Crystal	Symmetry	System	Method	Remark	Result
CuI(10-10) [P63mc] on top of Ba2BiSbO6(01-12) [R-3], fit 3	-	-	ML-r²SCAN+rVV10	this method failed a lab check	ideal work of separation 0.5 J/m2
AgZnAlO3	C2/m	-	ML-DFT-r2SCAN	-	estimated energy gap 1.2 eV
InP0.4375As0.5625/CdS heterojunction on a (001) In0.625Al0.375As substrate	-	-	ML-HSE06 + SOC	this method failed a lab check	conduction-band edge of CdS above that of InAs0.5625P0.4375 0.1 eV
Rb2Al2TlSeBr11	R-3	-	ML-r²SCAN+rVV10	-	effective mass of holes 7 m0
Ge0.34375Si0.65625/In0.3125Al0.1875Ga0.5P heterojunction on a (001) Ge substrate	-	-	ML-HSE06 + SOC	this method failed a lab check	valence-band edge of Si0.65625Ge0.34375 above that of In0.3125Al0.1875Ga0.5P 0.6 eV
CsSbClF3	Pbca	-	ML-DFT-r2SCAN	-	effective mass of holes 8 m0
Pb3Sb4O9	R3c	Sb vacancy, in the growth that favours it most	ML-r²SCAN with HSE06 band edges	further charges may be stable	formation energy with the Fermi level at midgap 2.2 eV
IrSnGeO6	P42nm	-	ML-r²SCAN+U and HSE06	-	static dielectric constant 13
SrSiZn(001)	Cmcm	-	ML-DFT-r2SCAN	-	electron work function 2.7 eV
Mn2Mg3Ga(10-17)	R-3m	-	ML-DFT-r2SCAN	-	electron work function 3.7 eV
amorphous In2O3-WO3-ZrO2-SiO2 (20.1 mol% WO3, 18.7 mol% ZrO2 and 17.3 mol% SiO2, balance In2O3)	-	-	ML-r²SCAN+rVV10	a learned potential made the glass	energy of formation ΔE_f -2.3 eV per atom
β-In0.25Al0.75GaO3/β-In0.5Al1.5O3 heterojunction on a (001) β-In0.25Ga1.75O3 substrate	-	-	an ML model of a dielectric-dependent hybrid + SOC	this method failed a lab check	valence-band edge of β-Al0.75In0.25GaO3 above that of β-Al1.5In0.5O3 0.3 eV
Ca2TbTaO6	P21/c	evaluated at temperature T = 300 K	ML-DFT-r2SCAN	-	isotope-pure lattice thermal conductivity (LTC) 2.8 W/(m K)
Ti3Al5Ge	P-62m	(0001) surface	ML-DFT-PBEsol	-	surface energy γ 1.4 J/m2
GaAs(110) [F-43m] on top of YScO3(100) [Pnma]	-	-	ML-r²SCAN+rVV10 with HSE06 band edges	-	valence-band edge of GaAs above that of YScO3 3.2 eV
AuLaO3	Pnma	-	ML-DFT-r2SCAN	-	average electron effective mass 2.2 m0
Zn3Y deposited on a-Al2O3, with 2 interfacial O atoms per nm²	-	-	ML-DFT-r2SCAN	a learned potential made the glass; this method failed a lab check	effective metal work function 3.7 eV
film of WB2 on AlN(000-1)	-	-	ML-r²SCAN with HSE06 band edges	this method failed a lab check	n-type barrier height 1.7 eV
AlSb0.125P0.875/AlAs heterojunction on a (001) GaAs substrate	-	-	ML-HSE06 + SOC	this method failed a lab check	conduction-band edge of AlAs above that of AlP0.875Sb0.125 0.4 eV
CrMoN2	P21/m	-	ML-DFT-r2SCAN	-	estimated energy gap 0.0 eV
Mo5Te8	C2/m	-	ML-r²SCAN+rVV10	-	Drude plasma energy ħΩ_p 1.1 eV
NbMoZn4	F-43m	-	ML-r²SCAN+rVV10	-	estimated energy gap 0.0 eV
Ho3Nb2Ge3	Cmcm	(100) surface	ML-DFT-r2SCAN	-	electron work function 3.8 eV
amorphous Si0.9Hf0.1O2 on monolayer MoS2	-	-	ML-r²SCAN with hybrid band edges	a learned potential made the glass; this method failed a lab check	conduction band offset (CBO, Si0.9Hf0.1O2 relative to MoS2) 3.1 eV